crystal & space group & theory & remark & highest phonon wavenumber at q = 0 (without LO–TO splitting) [cm^-1] \\
\hline
Ag5ClF4 & I4/m & ML-r2SCAN meta-GGA & without LO-TO splitting & 291 \\
CuCr2Se4 & Fd-3m & ML-r2SCAN meta-GGA & without LO-TO splitting & 286 \\
Zr(HPO3)2 (zirconium phosphite) & P2_1 & ML-HSE06 hybrid DFT & without LO-TO splitting & 2620 \\
copper manganese hafnium oxide Cu2MnHf2O8 & C2/m & ML-r2SCAN+U & without LO-TO splitting & 717 \\
intermetallic Pt3Sn7 & Im-3m & ML-r2SCAN meta-GGA & without LO-TO splitting & 171 \\
LiGdMo2O8 (lithium gadolinium molybdate) & I-4 & ML-r2SCAN0 & without LO-TO splitting & 938 \\
strontium calcium sulfide SrCa5S6 & C2/m & ML-r2SCAN meta-GGA & without LO-TO splitting & 292 \\
SrTaF6 & P-1 & ML-r2SCAN meta-GGA & without LO-TO splitting & 606 \\
Mn2Ni5Rh3I5O30 & P-1 & ML-r2SCAN meta-GGA & without LO-TO splitting & 747 \\
ScCr3SeO5 & P-1 & ML-r2SCAN+U & without LO-TO splitting & 649 \\
Cr2B12SeSN6O10 & I4mm & ML-r2SCAN+rVV10 & without LO-TO splitting & 1511 \\
Rb3I2Br & R-3m & ML-r2SCAN+rVV10 & without LO-TO splitting & 120 \\
NaH10Au2C6Cl7 & P3 & ML-r2SCAN+rVV10 & without LO-TO splitting & 3211 \\
tantalum niobium oxide TaNbO5 & I4_1/amd & ML-r2SCANh & without LO-TO splitting & 979 \\
Na2V3Br8 & R-3m & ML-r2SCAN+U+rVV10 & without LO-TO splitting & 241 \\
Cd2TiSnSi2O10 & P-1 & ML-r2SCAN meta-GGA & without LO-TO splitting & 982 \\